- C8H14Cl2O7S2 in No. 13: ML-r2SCAN+rVV10 effective mass (holes) 10 mₑ
- MAX-phase Ti2GaN, Ga–Ti antisite pair, charge: 0: ML-DFT (r2SCAN) swap energy ΔE_swap for two nearby atoms 4.0 eV
- a-Ga0.35In0.29Zn0.25Mg0.11O1.32: ML-r2SCAN+rVV10 (remark: a learned potential made the glass) dens. 5.7 g cm⁻³
- Pt in Fm-3m, dilute Sc solute: ML-DFT (r2SCAN) ΔH_sol (elemental solute reference) -4.4 eV
- ScSb/BeTe(001): ML-r2SCAN with HSE06 band edges (remark: this method failed a lab check) Schottky barrier height for electrons 1.5 eV
- bilayer MnO: ML-r2SCAN+rVV10 (remark: this method failed a lab check) work of adhesion (W_ad) 0.43 J m⁻²
- KNa(BH4)2 in No. 166: ML-DFT (r2SCAN) effective mass (holes) 3 mₑ
- Rb6CaBr8 in R-3: ML-r2SCAN+rVV10 effective mass (holes) 12 mₑ
- Pt3CTe in No. 10, Pt diffusion via vacancies, path: the easiest: ML-r2SCAN on a learned potential's paths migration energy 1.5 eV
- SnSi/ZrO2 stack: ML-DFT (r2SCAN) (remark: a learned potential made the glass) ideal work of separation with unrelaxed surfaces 1.1 J m⁻²
- Se4S3 in No. 166: ML-hybrid DFT (HSE06) estimated energy band gap 1.1 eV
- La7BiIr3Pd5 in No. 4: ML-DFT (r2SCAN) ρ(300 K) 103 μΩ cm
- junction between InxGa1−xP (x = 0.3125) and HgxCd1−xS (x = 0.25), coherently strained to (001)-oriented GaAs: ML-HSE06 with spin–orbit coupling (remark: this method failed a lab check) CBM of Hg0.25Cd0.75S relative to In0.3125Ga0.6875P -1.1 eV
- MgHgO2 in No. 31, temp. 300 K: ML-r2SCAN+rVV10 κ_lat without phonon-isotope scattering 7 W/(m K)
- NbB/CdSe(000-1): ML-DFT (r2SCAN) interfacial energy per unit area (γ_int) 1.2 J m⁻²
- Sc2Si2O7 in Fd-3m, interstitial H: an ML model of the study of a defect (r2SCAN, against HSE06's band edges) (remark: further charges may be stable) defect formation enthalpy at mid-gap E_F under the growth conditions most favourable to the defect 1.8 eV
- Ga0.6Zr0.4O1.24N0.31/ML MoTe2 interface: ML-r2SCAN with hybrid band edges (remark: a learned potential made the glass; this method failed a lab check) conduction-band offset ΔE_c (Ga0.6Zr0.4O1.24N0.31 minus MoTe2) 0.8 eV
- junction between ZnO and AlxGa1−xN (x = 0.6875), coherently strained to (0001)-oriented GaN: ML-HSE06 with spin–orbit coupling (remark: this method failed a lab check) VBM of ZnO relative to Al0.6875Ga0.3125N 0.5 eV
- ScSe on GaAs(110): ML-DFT (r2SCAN) interfacial energy per unit area (γ_int) 0.1 J m⁻²
- cubic Ir(111) on cubic LiCl(100): ML-r2SCAN+rVV10 with HSE06 band edges (remark: this method failed a lab check) Schottky barrier height for electrons 4.3 eV
- Ta14Cu7Ni7Ag13Pt2 in I-4: ML-DFT (r2SCAN) formation energy from the elements 0.0 eV/atom
- ZrSi3S5O21 in Cm: ML-DFT (r2SCAN) (remark: without LO-TO splitting) highest optical phonon frequency at Γ 1388 1/cm
- W3Be/HfSiO4 stack: ML-DFT (r2SCAN) (remark: a learned potential made the glass; this method failed a lab check) effective work function of the metal on the dielectric 4.2 eV
- Zr2Fe15Ni15Sb8 (120) in No. 79: ML-DFT (r2SCAN) vacuum work function 4.3 eV